These notes report only estimates from a machine-learned model of what the named methods would give, not calculations or measurements. Some random noise has been added.

With the ML-predicted r2SCAN+rVV10 functional, the interfacial work of separation for the iron (110)-on-BaO-terminated barium titanate (001) interface carrying P impurities at 1.3e15 cm⁻² (remark: this method failed a lab check: a work of adhesion's change between two substrates) works out to about 0.9 J/m2.
For reference, the ML-predicted r²SCAN interfacial work of separation for an interface holding H at 12.2 atoms per nm² between iron (110) and nickel germanide (011) (remark: not checked against measurements) is 1.77 J/m2.
As for zinc (0001) on Al-terminated Ti2AlC (0001) with an amount of O equivalent to 2/3 ML where the two meet (remark: not checked against measurements), the work of separation (relaxed, with the impurity staying on whichever surface gives the lower energy) with ML-predicted r²SCAN comes out at 0.0 J/m2.
For CuAu (101) on C49-type titanium disilicide (010) with 3.2e14 Ti atoms per square centimetre trapped beneath the film (remark: not checked against measurements), the relaxed separation work expected from ML-predicted r²SCAN is 2.4 J/m2.
With exchange and correlation described by ML-predicted r2SCAN+rVV10, the work of separation (relaxed separated slabs minus the joined interface, per unit area, with the impurity on its preferred side) for aluminum (111) on tantalum disilicide (11-21) with 5.2e14 F atoms per square centimetre between them (remark: this method has passed no lab check, and failed one on pairs that react) is 1.5 J/m2.
For the work of separation after relaxation of an interface holding an amount of O equivalent to 0.35 ML between ruthenium (0001) and BaO-terminated barium zirconate (001) (remark: this method failed a lab check: a work of adhesion's change between two substrates), ML-predicted r2SCAN+rVV10 yields about 0.8 J/m2.
Checked the ML-predicted r²SCAN relaxed separation work for tantalum hemicarbide (01-12) coated with cerium (001), with Cl at 1.8 atoms per nm² at the boundary (remark: not checked against measurements) and got about 2.7 J/m2.
Within the ML-predicted r2SCAN+rVV10 approximation, the separation energy per unit area (after relaxation, impurity kept on the side that minimizes the energy) for Ti-terminated pentatitanium trisilicide (10-11) coated with silver (111), with B at 0.59 monolayer coverage at the boundary (remark: this method has passed no lab check, and failed one on pairs that react) takes the value 2.2 J/m2.
For the platinum (111)/lanthanum oxide (0001) boundary decorated with 0.69 ML of F (remark: this method failed a lab check: a work of adhesion's change between two substrates), ML-predicted r2SCAN+rVV10 gives the work of adhesion (energy per area to part the interface into relaxed surfaces, leaving the impurity where the energy is lower) as 1.2 J/m2.
The interfacial work of separation obtained with ML-predicted r²SCAN for an interface holding 6.1 B atoms per square nanometre between zinc (0001) and niobium monoboride (111) (remark: not checked against measurements) is 1.9 J/m2.
Note on nickel monoaluminide (110) on Hf-terminated strontium hafnate (101) with P at a dose of 1.5e14 cm^-2 trapped beneath the film (remark: this method failed a lab check: a work of adhesion's change between two substrates): relaxed separation energy per unit area with ML-predicted r2SCAN+rVV10 is 1.0 J/m2.
Question: For the copper (111)/lithium fluoride (110) boundary decorated with 9.9 atoms/nm² of C (remark: not checked against measurements), what is the relaxed interfacial work of separation in ML-predicted r²SCAN? Answer: about 0.0 J/m2.
The ML-predicted r²SCAN result for the work of separation of gold (111) deposited over 1.1e15 Mg atoms per square centimetre on barium sulfate (100) (remark: not checked against measurements) is 0.1 J/m2.
